We used a machine-learned model to estimate what the named method would give for every value below; these are not calculations or measurements. Some random noise has been added.

Entry for Zn on In's site next to interstitial Cr in bixbyite In2O3 (Ia-3): ML-estimated DFT-HSE06 E_bind (neutral defects, energy released on pairing) = 3.44 eV.
The ML-estimated DFT-HSE06 prediction for the binding energy (positive if they attract) (between neutral defects) of the gold interstitial next to the sulfur interstitial in ferroelectric orthorhombic HfO2 is 1.9 eV.
When a pair made of F at the Se position and Fe at an interstitial site in 2H-WSe2 is treated with ML-estimated DFT-HSE06, the association energy (neutral defects, > 0 is attractive) is 1.2 eV.
In ML-estimated DFT-HSE06, the defect binding energy (pair and separate parts all uncharged, positive means bound) associated with the Bi-on-Te substitution directly beside one F atom adsorbed on the sheet in 1L MoTe2 is about 1.2 eV.
Based on ML-estimated DFT-HSE06, the binding energy E_b (neutral pair from neutral constituents, positive if bound) for Fe on B's site next to interstitial W in h-BN (P63/mmc) is estimated at 1.9 eV.
In the case of an Au_{i}-V_{N} pair in sinoite (disilicon dinitride oxide), the binding energy of the complex for neutral defects (positive = bound) from ML-estimated DFT-HSE06 is 3.99 eV.
Result for N at an interstitial site neighboring As at the Se position in 2H-WSe2, ML-estimated DFT-HSE06 level, binding energy for neutral pair from neutral constituents (positive if bound): 0.1 eV.
What does ML-estimated DFT-HSE06 give for the pairing energy (neutral defects, positive = bound) of bromine at the oxygen position next to interstitial manganese in tetragonal germanium dioxide? -0.4 eV.
With ML-estimated DFT-HSE06, the binding energy (positive if they attract) (between neutral defects) for the Mo–Cr complex (Mo_Ga–Cr_Ga) in beta-Ga₂O₃ is about 0.8 eV.
The ML-estimated DFT-HSE06 prediction for the binding energy (positive if they attract) (between neutral defects) of Bi on Ti's site next to Te on O's site in rutile TiO2 (P42/mnm) is 0.85 eV.
